Estimates, from a fitted model

# ML-estimated polycrystalline bulk modulus [gigapascals]; ML-estimated average volume per atom [Å³]; ML-estimated characteristic Debye temperature [K]
LaNd4CuSb5: 63 29.4 240
LaZn7O12: 143 11.64 420
Ti4O: 147 14.47 450
Zr2TlN: 153 17.24 330
PrH3(SrS2)3: 37.1 21.9 250
Tl0.6557Cs0.1743Fe1.72Se2: 26.3 23.6 150
Mg4Zn: 41.0 20.9 360
Ni4C: 211 9.87 390
HTlCl2: 15.5 24.4 130
Er6S: 56 28.0 190
NiRuSc: 169 14.92 360
YTe2Se: 49.9 27.5 190
YAgS2O8: 66 12.87 350
SrV4Sb12: 76 23.2 250
GaH: 23.9 14.30 290
Ni0.39Mn0.61: 102 12.79 400